formula	theory	remark	per-atom formation energy [eV/atom]
Se-As-Ge-Te glass (24 at.% As, 20 at.% Ge and 8 at.% Te, balance Se)	ML-r2SCAN+D3	a learned potential made the glass	-0.06